Approximate values: calculated results with some random noise added.

As for the interface between largely disordered La and a-Al2O3, interfacial oxygen 7 nm⁻² (remark: a learned potential made the glass), the ideal work of separation with unrelaxed surfaces with approximate r²SCAN comes out at 3.26 J/m².
Using approximate r²SCAN, we find that the ideal work of separation with unrelaxed surfaces for crystalline Hf3TiC4 on amorphous Al2O3 with 7 O/nm² between them (remark: a learned potential made the glass) is about 2.45 J/m².
[approximate r²SCAN] The ideal work of separation with unrelaxed surfaces for the interface between crystalline Hf3WN4 and a-HfO2, interfacial oxygen 2 nm⁻² (remark: a learned potential made the glass) is 4.60 J/m².
The table lists the approximate r²SCAN+rVV10 work of separation without relaxation for the PdTe2/monolayer InSe contact as 0.31 J/m².
Modelling the interface between crystalline NbTiN2 and a-HfSiO4, interfacial oxygen 7 nm⁻² (remark: a learned potential made the glass) with approximate r²SCAN, one finds that the ideal work of separation with unrelaxed surfaces is 2.7 J/m².
The table lists the approximate r²SCAN+rVV10 work of separation without relaxation for the PdTe2/monolayer MoS2 contact as about 0.16 J/m².
